Estimated by a model fitted to DFT

ML-estimated r2SCAN+rVV10 run on I41/amd Sn(110) on I4/mcm Hf2Si(101) finished: work of separation = 2.7 J/m²
ML-estimated r2SCAN+rVV10 run on LaCu2 (0001)/Nb3Pt (111) interface finished: work of separation = 4.08 J/m²
ML-estimated r2SCAN+rVV10 run on CuAu (001)/LiTa3O8 (110) interface (remark: this method failed a lab check: work of separation) finished: work of separation = 0.91 J/m²
ML-estimated r2SCAN+rVV10 run on As (0001)/zinc-blende BN (110) interface (remark: this method failed a lab check: work of separation) finished: work of separation = 0.3 J/m²